Estimated by a model fitted to DFT

compound	theory	remark	result
Fd-3m LaPt2(110) on Fm-3m Co2FeAl(110)	surrogate r²SCAN+rVV10	-	ideal work of separation (W_sep) 3.29 J/m^2
Au(001) on HfO2(001) (tetragonal zirconia structure)	surrogate r²SCAN+rVV10	this method failed a lab check: a work of adhesion's change between two substrates	separation work 0.66 J/m^2
Pm-3m RbGeI3 (110) grown on Pm-3m BaSnO3 (110)	surrogate r²SCAN+rVV10	-	ideal work of separation (W_sep) 0.7 J/m^2
I-42d MgGeAs2 (001) grown on Cmce Ba2PdF6 (100)	surrogate r²SCAN+rVV10	-	ideal work of separation (W_sep) 1.33 J/m^2
Fm-3m Co2FeAl (111) grown on P63/mmc WSe2 (0001)	surrogate r²SCAN+rVV10	this method failed a lab check: work of separation	ideal work of separation (W_sep) 0.95 J/m^2
Pnma TiSi (110) grown on Fm-3m LiI (110)	surrogate r²SCAN+rVV10	this method failed a lab check: work of separation	ideal work of separation (W_sep) 0.48 J/m^2
Pm-3n V3Ge (110) grown on R-3m YOF (0001)	surrogate r²SCAN+rVV10	this method failed a lab check: work of separation	ideal work of separation (W_sep) 0.98 J/m^2
R-3m PdCoO2 (0001) grown on I4/mmm TiAl3 (112)	surrogate r²SCAN+rVV10	-	ideal work of separation (W_sep) 5.85 J/m^2
Fm-3m Co2FeAl (111) grown on P-6m2 NbN (10-10)	surrogate r²SCAN+rVV10	-	ideal work of separation (W_sep) 2.85 J/m^2
Fm-3m Co (111) grown on Pmc21 InGaN2 (010) [wurtzite (10-10)]	surrogate r²SCAN+rVV10	this method failed a lab check: work of separation	ideal work of separation (W_sep) 2.45 J/m^2
I4/m Hf5Te4 (110) grown on P42/mnm MnO2 (100)	surrogate r²SCAN+rVV10	this method failed a lab check: work of separation	ideal work of separation (W_sep) 1.88 J/m^2
P6/mmm YSi2 (10-11) grown on P3121 IrGe4 (0001)	surrogate r²SCAN+rVV10	-	ideal work of separation (W_sep) 2 J/m^2